# Surrogate-model predictions (not simulated directly)

Formula  Space group  System  Method  Remark  Result
Cu2ZnSnO4  C2/c  -  ML-r2SCAN+rVV10  -  average electron effective mass 0.43 mₑ
Sc8MnGa2  No. 12  -  ML-DFT (r2SCAN)  -  unscreened plasma frequency 1.39 eV
Ti (titanium)  No. 194  single iridium impurity atom  ML-DFT (r2SCAN)  -  heat of solution with respect to the pure elemental solute -1.36 eV
Ti3Co4S12  No. 66  interstitial Ti (Ti_i)  ML-hybrid DFT (HSE06)  further charges may be stable  transition level ε(+1/0) measured from the VBM 0.88 eV
Mn3Ni9O4F23  No. 33  -  ML-DFT (r2SCAN)  -  bulk elastic modulus 108 GPa
V2Ag2Al  No. 164  -  ML-DFT (r2SCAN)  -  intrinsic resistivity at 300 K 23.2 μΩ-cm
amorphous Ge24Si11Se65  -  -  ML-r2SCAN+D3  a learned potential made the glass  per-atom formation energy -0.25 eV atom⁻¹
K(110) deposited on rock salt-type TaN(110)  -  -  ML-r2SCAN+rVV10  this method failed a lab check  interfacial work of separation 1.30 J/m2
rhombohedral AlF3(01-12) on tetragonal SnO2(101)  -  -  ML-r2SCAN+rVV10 with HSE06 band edges  -  VBO (AlF3 − SnO2) -2.59 eV
Mo with Al in solid solution (550 K)  -  -  ML-DFT (r2SCAN)  -  Gibbs free energy of grain boundary segregation -0.24 eV
Ta2B/Ge(110) contact  -  -  ML-DFT (r2SCAN)  -  specific interfacial energy 1.31 J/m2
ML SnO contacted by MoSi2(110)  -  -  ML-r2SCAN+rVV10  -  unrelaxed separation energy per unit area 1.30 J/m2
NpTaO5  Immm  -  ML-DFT (PBEsol)  -  estimated band-gap energy 0.35 eV
ML GaSe contacted by Ta(111)  -  -  ML-r2SCAN+rVV10  -  unrelaxed separation energy per unit area 5.28 J/m2
fcc Pd(100)/cubic MnSe(100) interface  -  -  ML-r2SCAN+rVV10 with HSE06 band edges  this method failed a lab check  n-SBH 1.28 eV
SrBeNb2O5  No. 149  -  ML-DFT (r2SCAN)  -  bulk elastic modulus 168 GPa
BaCa2F6  No. 162  -  ML-DFT (r2SCAN)  -  total (electronic + ionic) dielectric constant 7.4
MgSe/GaAs heterostructure on Ge(110)  -  -  ML-HSE06 + spin-orbit coupling  this method failed a lab check  CBO (GaAs − MgSe) -0.38 eV
amorphous Pt85Mg9K3Ga3 oxide  -  -  ML-DFT (r2SCAN)  a learned potential made the glass  static relative permittivity 12.5
Mg2Sc9CrCu2Ru5  No. 1  -  ML-DFT (r2SCAN)  -  formation energy per atom -0.37 eV atom⁻¹
ordered MgSn0.5Si0.5As2  No. 82  P-for-Si substitution (P_Si), optimal growth conditions for forming the defect  ML-r2SCAN+rVV10 with HSE06 band edges  further charges may be stable  defect formation energy at mid-gap 1.21 eV
KCaMgAlS4  No. 7  -  ML-DFT (r2SCAN)  -  electronic dielectric permittivity εel (r2SCAN meta-GGA) 3.77
MnO(SeO4)  No. 62  -  ML-hybrid DFT (HSE06)  -  estimated band-gap energy 2.06 eV
ordered Hf0.25Ti0.75Si  No. 6  -  ML-DFT (r2SCAN)  -  unscreened plasma frequency 2.39 eV
Li3HfU3Tl3S11  No. 2  -  ML-DFT (r2SCAN)  -  effective mass of holes 6.8 mₑ
TaW2CoB3  No. 63  -  ML-DFT (r2SCAN)  -  shear modulus G 227 GPa
Ti2Mo6CN5  No. 14  pair of Ti_N and N_Ti antisite defects, charge: 0  ML-DFT (r2SCAN)  -  total energy change on exchanging the positions of two nearby atoms 6.60 eV
C19H30Co2N5Ir  P1  -  ML-r2SCAN+rVV10  -  effective mass of holes 17.3 mₑ
(110) zinc-blende aluminum nitride surface  -  -  ML-RPBE  -  DFT (RPBE) adsorption energy for H* 0.38 eV
Th3CoRh14  No. 123  -  ML-DFT (r2SCAN)  -  shear modulus G 84 GPa
ordered Sr3Nb3Br5.5Cl8.5  No. 12  -  ML-r2SCAN+rVV10  -  estimated band-gap energy 0.81 eV
Y4ScZn6Ca6  No. 229  -  ML-DFT (r2SCAN)  -  shear modulus G 24.7 GPa